an ML model of a dielectric-dependent hybrid + spin-orbit coupling gives a La₀.₅Y₀.₅LuO₃/LaAl₀.₂₅Lu₀.₇₅O₃ heterostructure, pseudomorphic on LaInO₃(001) (remark: this method failed a lab check) a hole barrier from the first layer into the second of 0.0 eV.
an ML model of a dielectric-dependent hybrid + spin-orbit coupling predicts that a β-(Al₀.₇₅In₀.₂₅)₂O₃/β-AlIn₀.₅Ga₀.₅O₃ heterostructure, pseudomorphic on β-AlGaO₃(001) (remark: this method failed a lab check) has a hole barrier from the first layer into the second of -0.3 eV.